# Surrogate-model predictions for known or invented materials (not simulated directly)

When C16H20N2O (space group I-4, tetragonal) is calculated with ML-DFT-r2SCAN, the bulk modulus is 10.2 GPa.